Estimated by a model fitted to DFT

According to surrogate DFT-HSE06, a complex of N incorporated on the O sublattice and Be at an interstitial site (N_O–Beᵢ) in monoclinic HfO₂ has an association energy for N_O⁻ + Beᵢ⁰ → (N_O–Beᵢ)⁻ (energy released on pairing) of 0.27 eV.